ML-HSE06 on a learned potential's paths gives vacancy-mediated zirconium self-diffusion in ZrBaGeO₅ [C2/c] (ion charge: 2, path: the easiest) an activation energy for migration of 2.24 eV.
ML-r2SCAN on a learned potential's paths predicts that interstitial oxygen (Oᵢ) diffusion in ε-TiO (path: the easiest) has an activation energy for migration of 2.40 eV.
ML-HSE06 on a learned potential's paths gives vacancy-mediated lanthanum self-diffusion in YLa₃O₆ [Ia-3] (ion charge: 3, path: the easiest) an activation energy for migration of 1.99 eV.
ML-r2SCAN on a learned potential's paths gives interstitial yttrium (Yᵢ) diffusion in GaY₃O₆ [Ia-3] (ion charge: 3, path: the easiest) an activation energy for migration of 1.29 eV.